Estimates, from a fitted model

Columns: ML-estimated room-temperature thermal conductivity [W/(cm K)]; ML-estimated bulk modulus [GPa]
HfPtSb = 0.0501 148
Mn₀.₇₅Mg₀.₂₅TiO₃ = 0.0304 175
As₂SnSr = 0.0174 46.0
HfRhSb = 0.096 146
Rb6Cl4O = 0.0077 17.8
Ba₀.₀₄Ca₀.₉₆S = 0.096 62
Li₂MgS₄Sn = 0.0438 39.0
ClEuO₃Si = 0.0434 88
CrCsNa₂O₂ = 0.0143 40.6
PrSc0.95O0.2Sn0.8 = 0.0333 67
AlSiTe₃ (#147) = 0.0125 31.3
Ru₃Sb₄Zr₃ = 0.0387 143
Ba₂Ho₄Sb₂Te₁₁ = 0.0056 39.5
CuGe1.2Rh0.8S4 = 0.0196 89
Nb₄O₁₃SbSm₃ = 0.0160 152
CdHfSb = 0.140 86